Machine-learning estimates, not calculations

* zinc-blende gallium arsenide (F-43m, No. 216), defect pair of sulfur at the arsenic position and hafnium at the gallium position: surrogate hybrid DFT (HSE06) (remark: shallow levels aren't counted) transition level (0/+2) above Ev 1.04 eV
* theta-aluminum oxide (C2/m, No. 12), defect pair of yttrium at the aluminum position and fluorine at the oxygen position: ML-estimated hybrid DFT (HSE06) complex binding energy (energy released on pairing) for (F_O-Y_Al)′ from F_O′ + Y_Al× 1.21 eV
* SiGe (F-43m), vanadium migration by the interstitial mechanism, ordered zinc-blende, charge 0: estimated DFT (r2SCAN) migration barrier 1.39 eV
* zinc-blende InP (F-43m), Cu on In's site next to Mg on In's site: ML-predicted hybrid DFT (HSE06) complex binding energy (energy released on pairing) for (Cu_In-Mg_In)′′ from Cu_In′ + Mg_In′ -0.16 eV
* c-boron arsenide, defect pair of zirconium at the boron position and zirconium at the boron position: ML-hybrid DFT (HSE06) complex binding energy (energy released on pairing) for EF at the CBM -0.1 eV
* rock-salt zirconium nitride, sulfur–vacancy pair moving on the zirconium sublattice: surrogate DFT (r2SCAN) migration barrier 3.17 eV
* 4H-SiC (P63mc), Cr on C's site next to vanadium (V, which isn't a vacancy) on Si's site: ML-predicted hybrid DFT (HSE06) (remark: shallow levels aren't counted) triple donor level (+2/+3) above Ev 0.23 eV
* SnO (P4/nmm), Zr migration by the interstitial mechanism, tetragonal, charge +3: ML-predicted DFT (r2SCAN) migration barrier 1.1 eV
* tetragonal zirconium dioxide, diffusion of interstitial gallium, charge state +3: ML-estimated DFT (r2SCAN) migration barrier 1.65 eV
* β-gallium(III) oxide, defect pair of tantalum at the gallium position and iron at the gallium position: estimated hybrid DFT (HSE06) complex binding energy (energy released on pairing) for (Fe_Ga-Ta_Ga)× from Fe_Ga′ + Ta_Ga• 0.66 eV
* sphalerite (zinc sulphide), defect pair of magnesium at the zinc position and silver at the zinc position: surrogate hybrid DFT (HSE06) complex binding energy (energy released on pairing) for neutral pair from neutral constituents 0.1 eV
* zinc-blende AlAs (F-43m), Ge on Al's site next to Zn on Al's site: ML-hybrid DFT (HSE06) complex binding energy (energy released on pairing) for neutral pair from neutral constituents 2.45 eV
* wurtzite AlN (P63mc), Na on Al's site next to interstitial Li: ML-estimated hybrid DFT (HSE06) complex binding energy (energy released on pairing) for (Na_Al-Li_i)× from Na_Al′ + Li_i• 1.2 eV
* rutile (titanium dioxide), defect pair of lithium at the titanium position and copper at the titanium position: surrogate hybrid DFT (HSE06) complex binding energy (energy released on pairing) for (Cu_Ti-Li_Ti)′′′′ from Cu_Ti′ + Li_Ti′′′ 0.08 eV
* α-quartz germania (P3121, No. 152), defect pair of an interstitial carbon atom and fluorine at the oxygen position: ML-estimated hybrid DFT (HSE06) complex binding energy (energy released on pairing) for (F_O-C_i)′ from F_O′ + C_i× 2.17 eV
* α-quartz SiO2 (P3221), Ca on Si's site next to a vacancy of Si: ML-estimated hybrid DFT (HSE06) complex binding energy (energy released on pairing) for neutral pair from neutral constituents 4.19 eV